Approximate values from a learned model for materials that may not exist.

With ML-HSE, we obtain for C on P's site in CdSbP (C2) (remark: further charges may be stable) an acceptor ionization energy (0/-1) of 0.02 eV.
With ML-r²SCAN with HSE06 band edges, we obtain for the Ti3Cu4/ZnO(10-10) interface (remark: this method failed a lab check) a φBn of -0.26 eV.
With ML-r²SCAN with HSE06 band edges, we obtain for NbIr on InGaP2(001) (remark: this method failed a lab check) a φBn of 0.70 eV.
With ML-r²SCAN, we obtain for Li4CeO4 (Cmcm) (remark: without LO-TO splitting) a highest phonon wavenumber at q = 0 (without LO–TO splitting) of 649 cm^-1.
Calculations on CuMn2Te2S2 (F-43m) with ML-r²SCAN yield a predicted band gap of 0.00 eV.
With ML-r²SCAN, we obtain for a neutral vacancy on the Rb sublattice in Rb7Ag3O2 (I4/mmm) (Rb-rich) a defect formation energy of 1.03 eV.
Calculations on ε-GaSe(0001) covered by KErS2(0001) with ML-r²SCAN+rVV10 with HSE06 band edges (remark: 4f levels left out) yield a valence band step from GaSe to KErS2 of 1.39 eV.
Calculations on Rb2BiNb2O7Cl (P4/mmm) with ML-HSE yield a high-frequency dielectric constant of 4.06.
Calculations on interstitial O in B(IO3)3 (P63) with ML-DD-RSH-CAM (remark: further charges may be stable) yield an ε(+1/0) − Ev of 2.58 eV.
With ML-r²SCAN+rVV10 with HSE06 band edges, we obtain for ZnGeAs2(100) covered by NaMgAs(101) a valence band step from ZnGeAs2 to NaMgAs of -0.47 eV.
With ML-r²SCAN+U+rVV10 on a learned potential's paths, we obtain for Na vacancy (V_Na) diffusion in Cs2Rb3NaCo2Br11 (Immm) (ion charge: 1, path: the easiest) a diffusion barrier of 0.85 eV.
With ML-r²SCAN+rVV10, we obtain for BaSrCa2Se4 (P2/m) a ΔHf of -2.32 eV atom⁻¹.
With ML-r²SCAN, we obtain for the (001) surface of Fe3Ga2Te2 (C2/m) a specific surface energy of 0.13 J/m^2.
With ML-r²SCAN+rVV10, we obtain for Ba3H7CdNO6 (Pna21) a mh of 9.5 mₑ.
With ML-r²SCAN, we obtain for the Fe3Bi/Al2O3 interface (remark: a learned potential made the glass; this method failed a lab check) an effective work function of 4.44 eV.
With an ML model of a dielectric-dependent hybrid with spin–orbit coupling, we obtain for Sr0.5Pb0.5SnO3/SrHf0.25Sn0.75O3 on BaTiO3(001) (remark: this method failed a lab check) a conduction band step from Sr0.5Pb0.5SnO3 to SrHf0.25Sn0.75O3 of 0.97 eV.